## WIr3 contact to CdTe(110)
ML-r²SCAN results
interfacial energy γ: 1.69 J m⁻²

## LiPb(11-20)/BaWO4(101) stack
ML-r2SCAN+rVV10 with HSE06 band edges results
remark: this method failed a lab check
n-type barrier height: 1.17 eV

## CuSnO3 (R-3), (10-14) surface
ML-r²SCAN results
E_vac − E_VBM: 6.42 eV

## rhombohedral N3Zn5 (R-3, No. 148)
ML-r²SCAN results
Drude plasma frequency: 1.90 eV

## RuAl(110)/bixbyite-type In2O3(110)
ML-r2SCAN+rVV10 with HSE06 band edges results
n-type barrier height: -0.36 eV

## tetragonal Au3LaY2 (110) surface (P4/mmm, No. 123)
ML-r²SCAN results
E_vac − E_F: 3.08 eV

## CaHfO3/SrTiO3 on Sr0.5Pb0.5Zr0.25Sn0.75O3(001)
an ML model of a dielectric-dependent hybrid + SOC results
remark: this method failed a lab check
valence band step from the second layer to the first layer: -0.80 eV

## triclinic Cr4NbO16V5 (P1, No. 1)
ML-r²SCAN results
formation energy: -2.55 eV atom⁻¹

## WS2 (I-42m), neutral W vacancy, W-rich
ML-r2SCAN+rVV10 results
E_form: 5.89 eV

## monolayer ZrS3 on Td-WTe2
ML-r2SCAN+rVV10 results
energy per unit area to separate the interface into unrelaxed slabs: 0.28 J m⁻²

## monoclinic O3PtSr2 (20-1) surface (Cm, No. 8)
an ML model of the study of adsorption in HSE06 (starting from r2SCAN+rVV10's structures) results
HSE06 adsorption energy of CO: -1.26 eV

## rhombohedral B2Ir7Sr3 (R-3m, No. 166)
ML-r²SCAN results
Drude plasma frequency: 2.65 eV

## Mo(110)/SrO(110)
ML-r2SCAN+rVV10 results
remark: this method failed a lab check
work of separation: 1.67 J m⁻²

## tetragonal ZnF2 (zinc(II) fluoride) (P42/mnm, No. 136), H_{i} defect
ML-HSE results
remark: further charges may be stable
(+/0) level relative to the valence band maximum: 5.37 eV

## trigonal ordered Sn0.25Si0.75O2 (P3221, No. 154)
ML-r²SCAN results
high-frequency dielectric constant: 2.58

## CaYCuGa (F-43m)
ML-r²SCAN results
elastic shear modulus: 31.3 GPa

## trigonal O36VZn35 (P3m1, No. 156)
ML-r²SCAN results
Drude plasma frequency: 0.80 eV

## orthorhombic ordered Sc7Hf0.5Ti0.5 (001) surface (Amm2, No. 38)
an ML model of the study of adsorption in HSE06+D4 (starting from r2SCAN's structures) results
oxygen adsorption energy E_ads at the HSE06-D4 level: -3.88 eV

## amorphous 46.4TiO2-19La2O3-34.5HfO2 (mol%)
ML-r2SCAN+rVV10 results
remark: a learned potential made the glass
Young's modulus (Y): 109 GPa

## orthorhombic Sn2SrTe3 (Immm, No. 71)
ML-r2SCANh results
estimated band gap E_g: 1.27 eV

## P42/mnm NiF2(101) on Pnma PtGe(011)
ML-r2SCAN+rVV10 results
remark: this method failed a lab check
work of separation: 0.74 J m⁻²

## monoclinic N11O7PtScSn4Zn12 (010) surface (Pc, No. 7)
ML-RPBE results
C adsorption energy (RPBE): 3.48 eV

## a-Pt0.8P0.2O2.1 on top of 1L MoSe2
ML-r2SCAN with hybrid band edges results
remark: a learned potential made the glass; this method failed a lab check
conduction band offset (insulator minus the semiconductor): 0.34 eV

## AlAs0.5625P0.4375/In0.4375Al0.5625As on AlAs(001)
ML-HSE06 + SOC results
remark: this method failed a lab check
conduction band step from the first layer to the second layer: 0.28 eV

## In0.375Ga0.625As0.875Sb0.125–GaAsSb (Sb content 81.25%) heterointerface grown on GaAs(001)
ML-HSE06 + SOC results
remark: this method failed a lab check
valence band step from the second layer to the first layer: -0.60 eV

## amorphous Ta66B24Y4P6
ML-r²SCAN results
remark: a learned potential made the glass
energy of formation: -0.21 eV atom⁻¹

## rhombohedral O8P2SnTl2 (R3m, No. 160)
ML-r²SCAN results
remark: without LO-TO splitting
highest Γ-point phonon frequency: 1149 cm⁻¹

## Re3Nb gate on a-Al2O3
ML-r²SCAN results
remark: a learned potential made the glass
work per unit area to separate the interface without relaxation: 2.61 J m⁻²

## rhombohedral AcLaP2 (R-3m, No. 166)
ML-r2SCANh results
estimated band gap E_g: 0.56 eV

## amorphous 41.7Y2O3-32.2Ta2O5-26.1MgO (mol%)
an ML model of a learned potential results
dens.: 6.07 g/cm^3

## tetragonal AlIn2Sb3 (I-4m2, No. 119), Sn_{In} defect
ML-DD-RSH-CAM results
remark: further charges may be stable
(+/0) level relative to the valence band maximum: 1.03 eV

## orthorhombic ordered CdS0.25Se0.75 (Pmm2, No. 25), Al_{Cd} defect
ML-r2SCAN+rVV10 with HSE06 band edges results
remark: further charges may be stable
(+/0) level relative to the valence band maximum: 1.55 eV